* hexagonal boron nitride (BN) (P6_3mc, no. 186), vanadium at the B position, defect formation energy minimized over growth conditions: ML-r²SCAN with HSE06 band edges (remark: further charges may be stable) formation energy with Fermi level in mid gap 5.17 eV
* La2CdMnO6 (P21/c), Mn vacancy, in the growth that favours it most: ML-r²SCAN with HSE06 band edges (remark: further charges may be stable) formation energy with Fermi level in mid gap 4.14 eV
* orthorhombic CdCu2SiSe4 (Pmn2_1, no. 31), Au at an interstitial site, defect formation energy minimized over growth conditions: ML-r²SCAN with HSE06 band edges (remark: further charges may be stable) formation energy with Fermi level in mid gap 1.60 eV
* orthorhombic strontium orthogermanate (Sr2GeO4) (Pna2_1, no. 33), Li at the Sr position, defect formation energy minimized over growth conditions: ML-r²SCAN with HSE06 band edges (remark: further charges may be stable) formation energy with Fermi level in mid gap 0.54 eV
* MgSnAsP (I212121), Fe on Sn's site: an ML model of the study of a defect (r²SCAN+rVV10, against HSE06's band edges) (remark: further charges may be stable) defect's formation energy in mid-gap, under the growth that favours it 2.15 eV
* BiInS3 (Pnma), N on S's site, in the growth that favours it most: ML-r²SCAN+rVV10 with HSE06 band edges (remark: further charges may be stable) formation energy with Fermi level in mid gap 2.67 eV
* SrHfO3 (Pnma), Bi on Sr's site, in the growth that favours it most: ML-r²SCAN with HSE06 band edges (remark: further charges may be stable) formation energy with Fermi level in mid gap 0.05 eV
* Ga2AlN3 (Imm2), C on N's site, in the growth that favours it most: ML-r²SCAN with HSE06 band edges (remark: further charges may be stable) formation energy with Fermi level in mid gap 2.33 eV
* triclinic WCu2O4 (P-1, no. 2), Nb at the W position, defect formation energy minimized over growth conditions: ML-r²SCAN with HSE06 band edges (remark: further charges may be stable) formation energy with Fermi level in mid gap 0.20 eV
* monoclinic Gd2SrO4 (P2_1, no. 4), F at the O position, defect formation energy minimized over growth conditions: ML-r²SCAN with HSE06 band edges (remark: further charges may be stable) formation energy with Fermi level in mid gap -1.15 eV
* cubic In5AgS8 (F-43m, no. 216), Sr at the Ag position, defect formation energy minimized over growth conditions: ML-r²SCAN with HSE06 band edges (remark: further charges may be stable) formation energy with Fermi level in mid gap 0.30 eV
* Ba2SnO4 (I4/mmm), interstitial F, in the growth that favours it most: ML-r²SCAN with HSE06 band edges (remark: further charges may be stable) formation energy with Fermi level in mid gap 1.44 eV
* thortveitite-type indium disilicate, Sn at the In position, defect formation energy minimized over growth conditions: ML-r²SCAN with HSE06 band edges (remark: further charges may be stable) formation energy with Fermi level in mid gap -0.66 eV
* tetragonal ordered Mg0.25Cd0.5Zn0.25Se (I-4, no. 82), Cd vacancy, defect formation energy minimized over growth conditions: ML-r²SCAN+rVV10 with HSE06 band edges (remark: further charges may be stable) formation energy with Fermi level in mid gap 1.76 eV
* CuGa3As2Te2 (P-4m2), Ag on Ga's site, in the growth that favours it most: ML-r²SCAN+rVV10 with HSE06 band edges (remark: further charges may be stable) formation energy with Fermi level in mid gap 0.73 eV
* orthorhombic barium zirconate (BaZrO3) (C222_1, no. 20), Ba vacancy, defect formation energy minimized over growth conditions: ML-r²SCAN with HSE06 band edges (remark: further charges may be stable) formation energy with Fermi level in mid gap 0.25 eV
* orthorhombic ZnMgLa2Te5 (Cmc2_1, no. 36), Li at the Mg position, defect formation energy minimized over growth conditions: ML-r²SCAN+rVV10 with HSE06 band edges (remark: further charges may be stable) formation energy with Fermi level in mid gap 0.16 eV
* monoclinic boron carbide (B4C) (Cm, no. 8), N at the C position, defect formation energy minimized over growth conditions: ML-r²SCAN with HSE06 band edges (remark: further charges may be stable) formation energy with Fermi level in mid gap 2.05 eV
* monoclinic V3LaO9 (P2_1/m, no. 11), N at the O position, defect formation energy minimized over growth conditions: ML-r²SCAN with HSE06 band edges (remark: further charges may be stable) formation energy with Fermi level in mid gap 4.20 eV
* hexagonal zinc oxide (ZnO) (P6_3mc, no. 186), Ti at the Zn position, defect formation energy minimized over growth conditions: ML-r²SCAN with HSE06 band edges (remark: further charges may be stable) formation energy with Fermi level in mid gap -1.46 eV
* tetragonal Sn2BeMgAs4 (I-4, no. 82), H at an interstitial site: an ML model of the study of a defect (r²SCAN+rVV10, against HSE06's band edges) (remark: further charges may be stable) defect's formation energy in mid-gap, under the growth that favours it 1.65 eV
* monoclinic WSrSeO5F2 (P2_1/c, no. 14), O vacancy, defect formation energy minimized over growth conditions: ML-r²SCAN with HSE06 band edges (remark: further charges may be stable) formation energy with Fermi level in mid gap 1.43 eV
* Zn3MoO6 (P2), Zn vacancy, in the growth that favours it most: ML-r²SCAN with HSE06 band edges (remark: further charges may be stable) formation energy with Fermi level in mid gap 2.51 eV
* MgB4N4 (P-3m1), interstitial B, in the growth that favours it most: ML-r²SCAN with HSE06 band edges (remark: further charges may be stable) formation energy with Fermi level in mid gap 6.34 eV